Estimated by a model fitted to DFT

Compound; Method; Remark; Result
film of tetragonal Ta3B2(111) on rhombohedral Pt2Te3(0001); ML-r²SCAN+rVV10; -; work of separation (WoS) 2.02 J/m^2
film of B2 TbZn(110) on cubic TaC(100); ML-r²SCAN+rVV10; -; work of separation (WoS) 2.38 J/m^2
MoC(10−11)–Ce(001) interface; ML-r²SCAN+rVV10; this method has passed no lab check, and failed one on pairs that react; interfacial cleavage energy 3.48 J/m^2
film of orthorhombic TiGe2(111) on anti-ThCr2Si2-type Gd2BiO2(101); ML-r²SCAN+rVV10; -; work of separation (WoS) 1.19 J/m^2
film of tetragonal MoSi2(001) on cubic NdSe(100); ML-r²SCAN+rVV10; -; work of separation (WoS) 1.93 J/m^2
film of cubic MgAg(110) on L-Mg2NF(101); ML-r²SCAN+rVV10; this method failed a lab check: work of separation; work of separation (WoS) 0.96 J/m^2
film of 3C-Ag(100) on orthorhombic Ni2Si(101); ML-r²SCAN+rVV10; -; work of separation (WoS) 2.52 J/m^2
film of hexagonal YSF(0001) on tetragonal PdSe(100); ML-r²SCAN+rVV10; -; work of separation (WoS) 0.39 J/m^2
film of rhombohedral Ni3S2(10-11) on cubic TiPtGe(100); ML-r²SCAN+rVV10; this method failed a lab check: work of separation; work of separation (WoS) 2.28 J/m^2
film of orthorhombic ZrPtGe(100) on rhombohedral Ba3Nb2O8(01-12); ML-r²SCAN+rVV10; this method failed a lab check: work of separation; work of separation (WoS) 1.62 J/m^2
film of α-CaF2(110) on rhombohedral NaInSe2(01-12); ML-r²SCAN+rVV10; -; work of separation (WoS) 0.25 J/m^2
film of tetragonal ZrS(001) on CrSi2-type TaGe2(10-11); ML-r²SCAN+rVV10; -; work of separation (WoS) 1.23 J/m^2
film of body-centered cubic Mo(110) on orthorhombic KO(111); ML-r²SCAN+rVV10; this method failed a lab check: work of separation; work of separation (WoS) 0.46 J/m^2
La(111) on SnO2(110) (rutile structure); ML-r²SCAN+rVV10; this method failed a lab check: a work of adhesion's change between two substrates; interfacial cleavage energy 3.16 J/m^2
film of cubic Na2Se(110) on cation-ordered rock-salt Li3NbO4(110); ML-r²SCAN+rVV10; -; work of separation (WoS) 0.77 J/m^2
film of L12 Ni3Si(111) on 3C-Ag(111); ML-r²SCAN+rVV10; -; work of separation (WoS) 2.73 J/m^2